| Crystal | Space group | Method | Work function Φ [eV] |
|---|---|---|---|
| Ti2RhCu3(111) | #70 | ML-r2SCAN meta-GGA | 4.00 |